# Estimates from a network trained on simulations for materials that may not exist

Task: estimate the ML-r²SCAN+rVV10 result for amorphous As2Se66Te32 (remark: a learned potential made the glass).
Answer: Young's modulus 15 GPa

Q: What does ML-r²SCAN+rVV10 give for amorphous zirconium-germanium-tellurium-sulfur (23 at.% Zr, 13 at.% Ge, 59 at.% Te and 5 at.% S) (remark: a learned potential made the glass)?
A: The Young's modulus is 28 GPa.

Task: estimate the ML-r2SCAN result for amorphous Y50Hf23B27 (remark: a learned potential made the glass; the modulus is about 15% above a fully relaxed glass's).
Answer: Young's modulus 60 GPa

Q: What does ML-r²SCAN+rVV10 give for a-Te11.8Zr7.8W6.8Hf4.7O68.9 (remark: a learned potential made the glass)?
A: The Young's modulus is 62 GPa.

Task: estimate the ML-r2SCAN result for amorphous Ti72B23Ta5 (remark: a learned potential made the glass; the modulus is about 15% above a fully relaxed glass's).
Answer: Young's modulus 133 GPa

Q: What does ML-r²SCAN+rVV10 give for a-Ta15.3Ba7.1Ge6.5Ga5.1O66 (remark: a learned potential made the glass)?
A: The Young's modulus is 71 GPa.

Q: What does ML-r²SCAN+rVV10 give for a-Ti12.2La9.4Ge6.6Te6.6O65.1 (remark: a learned potential made the glass)?
A: The Young's modulus is 76 GPa.

Q: What does ML-r²SCAN+rVV10 give for a-C:H (36 at.% H, 1.951 g/cc) (remark: a learned potential made the glass)?
A: The Young's modulus is 158 GPa.

Task: estimate the ML-r2SCAN result for amorphous magnesium-gallium-nitrogen (79 at.% Mg, 12 at.% Ga and 9 at.% N) (remark: a learned potential made the glass; the modulus is about 15% above a fully relaxed glass's).
Answer: Young's modulus 48 GPa

Q: What does ML-r²SCAN+rVV10 give for a-Al17.8Si8.7P8.4O65.1 (remark: a learned potential made the glass)?
A: The Young's modulus is 82 GPa.

Q: What does ML-r²SCAN+rVV10 give for a-Si0.067C0.933:H (11 at.% H, 2.675 g/cc) (remark: a learned potential made the glass)?
A: The Young's modulus is 389 GPa.

Task: estimate the ML-r²SCAN+rVV10 result for a-Bi28.7Sn8.4Al1.1O61.7 (remark: a learned potential made the glass).
Answer: Young's modulus 53 GPa